About these data: all values are estimated by a machine-learned model of the named method and are neither calculated nor measured. Some random noise has been added.

We consider the vacancy-dopant cluster SnMg3V in silicon, for which the estimated HSE06 total complex binding energy (summed formation energies of the neutral constituents minus that of the neutral cluster) is 5.9 eV.
System: a substitutional Cr atom paired with the C-on-Si substitution at nearest-neighbour distance in Si (Fd-3m); functional: estimated HSE06; neutral complex binding energy: 0.87 eV.
In the case of a cluster of two Te and one Sb substituted next to a vacancy in Si, the total neutral-cluster binding energy from estimated HSE06 is about 7.16 eV.
Note on interstitial Nb and a substitutional Ru atom side by side in Si: defect-pair binding energy (all species neutral, positive for attraction) with estimated HSE06 is 1.47 eV.
Applied to interstitial Pd bound to the vacancy-centred MgV cluster in germanium, estimated HSE06 gives the attachment energy (one extra neutral interstitial joining a neutral cluster, positive if bound) as 2.5 eV.
Estimated HSE06 puts the binding energy (separated minus paired, all defects neutral) for the first-neighbour pair formed by Cr occupying one Ge site and Ag at an interstitial site in SiGe, ordered as zinc blende (the real alloy is random) at 2.5 eV.
Note that the estimated HSE06 defect-pair binding energy (all species neutral, positive for attraction) for silicon with a single Au atom replacing Si sitting right next to substitutional S is about 1.93 eV.
The entry for an extra C atom between lattice sites adjacent to C at an interstitial site in Ge (Fd-3m) records the estimated HSE06 binding energy (energy released when two neutral defects form a neutral pair) as about 2.49 eV.
For the trap binding energy (last interstitial only, all species neutral, positive if trapped) for a single Co interstitial added to a complex of one vacancy and four B on adjoining lattice sites in Ge (Fd-3m), the estimated HSE06 value is 2.2 eV.
[estimated HSE06] The pair binding energy (neutral charge states, negative if unbound) for the Ga_Si substitutional defect with Ba on a host lattice site as its nearest neighbour in Si is 1.1 eV.
The value we adopt for the estimated HSE06 binding energy (cost of moving the two defects far apart, all species neutral) of one Re atom in place of a host Ge atom as a nearest neighbour of substitutional Na on the Ge site in SiGe is 0.8 eV.
The estimated HSE06 data give the defect binding energy (pair and separate parts all uncharged, positive means bound) for Cu occupying one Ge site and one Cr atom in place of a host Si atom in adjacent positions in the SiGe (F-43m) lattice as 0.65 eV.
In this work, the binding energy (drop in energy from two distant neutral defects to one neutral pair) for SiGe, ordered as zinc blende (the real alloy is random) containing the Nb-on-Ge substitution and an interstitial H atom as nearest neighbours at the estimated HSE06 level is about 2.04 eV.
The interstitial trapping energy (energy before capture minus energy after, neutral charge states throughout) obtained with estimated HSE06 for an extra Cu atom between lattice sites held at the N4V complex in Ge (Fd-3m) is about 1.6 eV.
The complex binding energy (sum of the two neutral formation energies minus that of the neutral pair) that estimated HSE06 assigns to a single Na atom replacing Si next to Y on a host lattice site in Si is 2.9 eV.
For an extra Sc atom between lattice sites with Sn at a site normally held by Si as its nearest neighbour in Si, the binding energy (drop in energy from two distant neutral defects to one neutral pair) expected from estimated HSE06 is 0.3 eV.
For the first-neighbour pair formed by the Al_i defect and an interstitial Nb atom in germanium, the binding energy (separated minus paired, all defects neutral) at the estimated HSE06 level of theory is about 1.2 eV.
